Estimated by a model fitted to DFT

Fmmm Rb2P3(111)/Fd-3m ZnGa2O4(100) stack by ML-predicted r2SCAN+rVV10 => work of separation 1.1 J/m²
Fm-3m Co(100)/Pm-3m LuPd(100) stack by ML-predicted r2SCAN+rVV10 => work of separation 3.6 J/m²